# Values estimated by a neural network (not calculations)

| Compound | Symmetry | Theory | Remark | Maximum zone-center phonon frequency (no LO-TO splitting) [1/cm] |
|---|---|---|---|---|
| LaBi$_{17}$Sc$_{6}$O$_{36}$ | P1 | ML-r²SCAN | without LO-TO splitting | 682 |
| Ac$_{2}$RuO$_{5}$ | I4/m | ML-r²SCAN | without LO-TO splitting | 714 |
| Cu$_{2}$La$_{2}$O$_{5}$ | Pnma | ML-r²SCAN | without LO-TO splitting | 626 |
| Cs$_{7}$Pu$_{7}$Pa$_{7}$PdO$_{43}$ | P1 | ML-r2SCANh | without LO-TO splitting | 817 |
| HgReO$_{4}$ (mercury(I) perrhenate) | P2/c | ML-r²SCAN | without LO-TO splitting | 981 |
| BaCe$_{2}$CoS$_{5}$ | I4/mcm | ML-r²SCAN | without LO-TO splitting | 378 |
| Rb$_{2}$ThW$_{3}$O$_{12}$ | C2/c | ML-r2SCANh | without LO-TO splitting | 967 |
| RbPt$_{2}$Te$_{3}$ | R$\bar{3}$m | ML-HSE | without LO-TO splitting | 189 |